Learned estimates of DFT results for possibly hypothetical materials (not first-principles results)

ML-r2SCAN+rVV10 predicts that hexagonal MoTe2(0001) on top of orthorhombic Ag3Sn(001) (remark: this method failed a lab check) has a work of interfacial separation of 0.56 J m⁻². ML-r2SCAN+rVV10 gives Pnma LaScO3(001) on Fm-3m HfN(100) (remark: this method failed a lab check) a work of interfacial separation of 2.20 J m⁻². ML-r2SCAN+rVV10 gives monoclinic Cu2GeS3(010) on top of rhombohedral YOF(0001), lattice match 2 (remark: this method failed a lab check) a work of interfacial separation of 0.43 J m⁻². ML-r2SCAN+rVV10 predicts that P4/mcc NbTe4(100) on I-42d CuInSe2(103), fit 3 (remark: this method failed a lab check) has a work of interfacial separation of 0.44 J m⁻². ML-r2SCAN+rVV10 predicts that tetragonal ThOS(001) on top of tetragonal InGaP2(100) [zincblende (110)] (remark: this method failed a lab check) has a work of interfacial separation of 0.67 J m⁻². ML-r2SCAN+rVV10 gives cubic VN(100) on top of cubic PbSe(110) (remark: this method failed a lab check) a work of interfacial separation of 0.68 J m⁻². ML-r2SCAN+rVV10 predicts that Pnma LaAsTe(001) on Fm-3m Pd(100), fit 3 (remark: this method failed a lab check) has a work of interfacial separation of 2.61 J m⁻². ML-r2SCAN+rVV10 predicts that hexagonal MnTe(11-20) on top of monoclinic MnPS3(001) (remark: this method failed a lab check) has a work of interfacial separation of 0.24 J m⁻². ML-r2SCAN+rVV10 predicts that rhombohedral LaCuO2(01-12) on top of tetragonal PrOI(001) (remark: this method failed a lab check) has a work of interfacial separation of 0.32 J m⁻². ML-r2SCAN+rVV10 gives rhombohedral B6O(10-11) on top of monoclinic HfSe3(001) (remark: this method failed a lab check) a work of interfacial separation of 1.12 J m⁻². ML-r2SCAN+rVV10 predicts that P-6m2 GaSe(0001) on P4/nmm BiOI(001) (remark: this method failed a lab check) has a work of interfacial separation of 0.22 J m⁻². ML-r2SCAN+rVV10 predicts that hexagonal MoTe2(0001) on top of rhombohedral YOF(0001) (remark: this method failed a lab check) has a work of interfacial separation of 0.29 J m⁻². ML-r2SCAN+rVV10 gives hexagonal Nd(0001) on top of rhombohedral Ba3P2O8(01-15), lattice match 2 (remark: this method failed a lab check) a work of interfacial separation of 0.99 J m⁻². ML-r2SCAN+rVV10 predicts that rhombohedral As(0001) on top of cubic La2Zr2O7(110) (remark: this method failed a lab check) has a work of interfacial separation of 0.29 J m⁻². ML-r2SCAN+rVV10 gives monoclinic MoTe2(001) on top of tetragonal KN3(100) (remark: this method failed a lab check) a work of interfacial separation of 0.23 J m⁻². ML-r2SCAN+rVV10 gives C2/c Ta6S(001) on P42/mnm SnO2(100) (remark: this method failed a lab check) a work of interfacial separation of 4.50 J m⁻².